Estimated by a model fitted to DFT

ML-estimated r2SCAN+rVV10 predicts that a Sn(100)/orthorhombic perovskite-structured CaSnO3(001) stack (remark: this method failed a lab check: a work of adhesion's change between two substrates) has a work of separation (WoS) of 1 J m⁻².

ML-estimated r2SCAN+rVV10 predicts that the cubic Pd(100)/trigonal Sm2O2S(01-11) interface (remark: this method failed a lab check: work of separation) has a work of interfacial separation of 1.6 J m⁻².

ML-estimated r2SCAN+rVV10 predicts that the cubic HoTl(110)/cubic ScB12(110) interface has a work of interfacial separation of 3.2 J m⁻².

ML-estimated r2SCAN+rVV10 predicts that P63/mmc Lu(0001) on C2/c Ta2O5(100) (remark: this method failed a lab check: work of separation) has a work of interfacial separation of 2.9 J m⁻².

ML-estimated r2SCAN+rVV10 gives the trigonal Cs2PtC2(11-20)/trigonal SiO2(10-10) interface a work of interfacial separation of 1.3 J m⁻².

ML-estimated r2SCAN+rVV10 predicts that the cubic Li(110)/hexagonal AlN(10-10) interface (remark: this method failed a lab check: work of separation) has a work of interfacial separation of 1.6 J m⁻².

ML-estimated r2SCAN+rVV10 predicts that P63/mmc Nb2AlC(0001) on Fm-3m Cu(100) has a work of interfacial separation of 4.3 J m⁻².

ML-estimated r2SCAN+rVV10 gives an Y(0001)/tugarinovite-structured WO2(111) stack (remark: this method has passed no lab check, and failed one on pairs that react) a work of separation (WoS) of 2.8 J m⁻².

ML-estimated r2SCAN+rVV10 predicts that the SiO2(100) [P43212]/cubic PbSe(111) interface has a work of interfacial separation of 1.5 J m⁻².

ML-estimated r2SCAN+rVV10 predicts that Fd-3m LuRh2(110) on Fddd Sc2S3(001) (remark: this method failed a lab check: work of separation) has a work of interfacial separation of 2 J m⁻².

ML-estimated r2SCAN+rVV10 predicts that the tetragonal YSi2(101)/cubic HoS(100) interface has a work of interfacial separation of 1.4 J m⁻².

ML-estimated r2SCAN+rVV10 predicts that the hexagonal CdSe(0001)B/cubic InP(111)A interface has a work of interfacial separation of 1.7 J m⁻².

ML-estimated r2SCAN+rVV10 gives I4/mcm W5Si3(100) on Cmcm MgTi2O5(001) (remark: this method failed a lab check: work of separation) a work of interfacial separation of 1.5 J m⁻².

ML-estimated r2SCAN+rVV10 predicts that Fm-3m Co2MnAl(100) on Fm-3m Ag(111) has a work of interfacial separation of 2.8 J m⁻².

ML-estimated r2SCAN+rVV10 gives Fm-3m Cu(111) on Immm Ti3B4(001) a work of interfacial separation of 3.1 J m⁻².

ML-estimated r2SCAN+rVV10 predicts that P6/mmm TiB2(0001) on Pbcm PbO(100) (remark: this method failed a lab check: work of separation) has a work of interfacial separation of 1.3 J m⁻².

ML-estimated r2SCAN+rVV10 predicts that an AgMg(110)/X2 oxyorthosilicate-structured Y2SiO5(001) stack (remark: this method failed a lab check: a work of adhesion's change between two substrates) has a work of separation (WoS) of 0.9 J m⁻².

ML-estimated r2SCAN+rVV10 gives the cubic Ir(110)/orthorhombic PbBi2S4(001) interface (remark: this method failed a lab check: work of separation) a work of interfacial separation of 2.6 J m⁻².

ML-estimated r2SCAN+rVV10 gives the cubic Ni3Si(100)/TaN(10-10) [P-6m2] interface a work of interfacial separation of 3.3 J m⁻².

ML-estimated r2SCAN+rVV10 predicts that the hexagonal Mo2GaC(0001)/tetragonal Ca2ZnN2(110) interface (remark: this method failed a lab check: work of separation) has a work of interfacial separation of 3.5 J m⁻².

ML-estimated r2SCAN+rVV10 gives P4/nmm BiOF(001) on F-43m GaAs(110) a work of interfacial separation of 0.3 J m⁻².

ML-estimated r2SCAN+rVV10 predicts that the hexagonal Tc(10-10)/tetragonal NbIr(110) interface has a work of interfacial separation of 5.2 J m⁻².

ML-estimated r2SCAN+rVV10 predicts that the cubic YbHg(111)/hexagonal TaS2(0001) interface has a work of interfacial separation of 2.1 J m⁻².

ML-estimated r2SCAN+rVV10 gives the tetragonal Sn(100)/tetragonal GeO2(110) interface (remark: this method failed a lab check: work of separation) a work of interfacial separation of 0.9 J m⁻².